| compound | space group | system | functional | remark | result |
|---|---|---|---|---|---|
| yttrium manganese boride (YMnB) | Cmcm, No. 63 | neutral B vacancy, B-rich growth conditions | ML-r2SCAN+rVV10 | - | formation energy E_f 2.3 eV |
| TaNi2(110) (I4/mmm) on a Si3N4(10-10) (P31c) substrate | - | - | ML-r2SCAN+rVV10 | this method failed a lab check | work of separation (WoS) 3.1 J/m² |
| La4C2P | Cmcm | - | ML-DFT (r2SCAN) | - | ωp 1.6 eV |
| scandium calcium oxide (Sc2CaO4) | C2/m, No. 12 | - | ML-DFT (r2SCAN) | - | bulk modulus 136 GPa |
| Pt | Fm-3m | dilute Co solute | ML-DFT (r2SCAN) | - | ΔH_sol (elemental solute reference) -0.6 eV |
| ordered Ga0.75Al0.25N | Pm, No. 6 | Al-site Cu | an ML model of the study of a defect (r2SCAN, against HSE06's band edges, with one trapped carrier's self-interaction removed) | further charges may be stable | defect formation energy at mid-gap under the most favorable growth conditions 3.9 eV |
| sodium indium selenide (NaInSe2) | R-3m, No. 166 | - | ML-DFT (r2SCAN) | - | ε(0) 16 |
| Mg2PN3(100) (Cmc21) on a MgSiN2(010) (Pna21) substrate | - | - | ML-r2SCAN+rVV10 | this method failed a lab check | work of separation (WoS) 3.6 J/m² |
| rubidium palladium fluoride (RbPd2F5) | Imma, No. 74 | - | ML-DFT (r2SCAN) | - | predicted energy gap 0.8 eV |
| Ca3PtAg2 intermetallic | P-3m1, No. 164 | (10-10) face | ML-DFT (r2SCAN) | - | workfunction 2.8 eV |
| amorphous Ga48Si44Hf8 oxide | - | - | ML-r2SCAN with HSE06's shift | a learned potential made the glass; this method failed a lab check | predicted Tauc band gap 4.7 eV |
| scandium aluminate (ScAlO3) | C2/c, No. 15 | (110) face, from the bulk band edges | ML-hybrid DFT (HSE06) | - | valence band maximum below the vacuum level 7.9 eV |
| VN(100) (Fm-3m) on a Ca2Sn(001) (Pnma) substrate | - | - | ML-r2SCAN+rVV10 with HSE06 band edges | this method failed a lab check | Schottky barrier height for electrons 0.6 eV |
| BaMg2Pd intermetallic | Cmcm, No. 63 | - | ML-DFT (r2SCAN) | - | electron-phonon resistivity at 300 K 30 micro-ohm cm |
| Sb(0001) on ZnF2(110) (rutile structure) | - | - | ML-r2SCAN+rVV10 with HSE06 band edges | - | Schottky barrier height for electrons 0.8 eV |
| yttrium bismuth scandium oxide (Y8BiSc7O24) | P-1, No. 2 | - | ML-DFT (r2SCAN) | - | modulus of rigidity 79 GPa |
| lithium tetraselenophosphate (Li3PSe4) | P-421c, No. 114 | (100) face, from the bulk band edges | ML-DFT (r2SCAN) | - | valence band maximum below the vacuum level 5.8 eV |
| In9Al3Sb4Te4S12 | P4/mmm, No. 123 | - | ML-hybrid DFT (HSE06) | - | predicted energy gap 0.4 eV |
| AuIn2(111)/single-layer GaS | - | - | ML-r2SCAN+rVV10 with HSE06 band edges | this method failed a lab check | Schottky barrier height for electrons 0.6 eV |
| Au(001) on PtSi(011) (MnP structure) | - | - | ML-r2SCAN+rVV10 | this method failed a lab check | interfacial cleavage energy 2.4 J/m² |
| zirconium aluminum germanide (Zr2AlGe) | P21/m, No. 11 | (10-1) face | ML-DFT (r2SCAN) | - | workfunction 3.5 eV |
| zinc diarsenide (ZnAs2) | I4122, No. 98 | - | ML-DFT (r2SCAN) | - | ε(0) 20 |
| BaH6F8 | P-62c, No. 190 | - | ML-DFT (r2SCAN) | without LO-TO splitting | highest Γ-point phonon frequency 2881 cm-1 |
| Zn0.625Cd0.375Se/In0.25Al0.25Ga0.5P0.5625Sb0.4375 on InP(001) | - | - | ML-HSE06 + SOC | this method failed a lab check | barrier height for holes going from Zn0.625Cd0.375Se to In0.25Al0.25Ga0.5P0.5625Sb0.4375 -1.0 eV |
| a-SiO2–RuW interface | - | - | ML-DFT (r2SCAN) | a learned potential made the glass; this method failed a lab check | effective work function of the metal on the dielectric 4.2 eV |
| CoRu2Ni2Al4 intermetallic | I4/mmm, No. 139 | (001) face | ML-DFT (r2SCAN) | - | E_surf 2.4 J/m² |
| CuSc2PS10 | R-3 | - | ML-r2SCAN+rVV10 | - | bulk modulus 31 GPa |
| calcium tantalum sulfide (CaTa2S6) | P-31m, No. 162 | - | ML-r2SCAN, averaged at 300 K, over all directions | - | average hole effective mass 0.8 mₑ |
| strontium zinc silicate (Sr2ZnSi2O7) | P-421m, No. 113 | Si/Zn site exchange, charge: 0 | ML-DFT (r2SCAN) | - | formation energy of a close antisite pair 1.9 eV |
| Sb4InTe | Pnma | - | ML-DFT (r2SCAN) | - | electron-phonon resistivity at 300 K 68 micro-ohm cm |
| Sc3MnPd12 | P4/mmm | - | ML-DFT (r2SCAN) | - | modulus of rigidity 58 GPa |
| Li3Gd(BO3)2 | Pnma | - | ML-DFT (r2SCAN) | - | ion-clamped dielectric constant 2.9 |